Surrogate-model predictions

## P63/mmc NiSb(10-10) on P63/mmc LiNbO2(0001)
ML-predicted r2SCAN+rVV10 results
remark: this method failed a lab check: work of separation
interfacial work of separation: 0.9 J/m2

## Pnma SrSnO3(101) on I41/a BaMoO4(001)
ML-predicted r2SCAN+rVV10 results
interfacial work of separation: 1.3 J/m2

## CaMg$_{2}$Bi$_{2}$ (10$\bar{1}$1) covered by ZrH$_{2}$ (112)
ML-predicted r2SCAN+rVV10 results
remark: this method failed a lab check: work of separation
interfacial work of separation: 1.3 J/m2

## WB (001) covered by SrHg (100)
ML-predicted r2SCAN+rVV10 results
interfacial work of separation: 2.3 J/m2

## LaSe (100) covered by hexagonal NbN (10$\bar{1}$2)
ML-predicted r2SCAN+rVV10 results
interfacial work of separation: 2.8 J/m2

## NiMnSb (110) covered by ScAl$_{3}$ (110)
ML-predicted r2SCAN+rVV10 results
interfacial work of separation: 2.9 J/m2

## BiOCl (001) covered by MnPt (101)
ML-predicted r2SCAN+rVV10 results
remark: this method failed a lab check: work of separation
interfacial work of separation: 0.4 J/m2

## Pm-3m ScAl3(100) on Fm-3m HoAs(100)
ML-predicted r2SCAN+rVV10 results
interfacial work of separation: 1.8 J/m2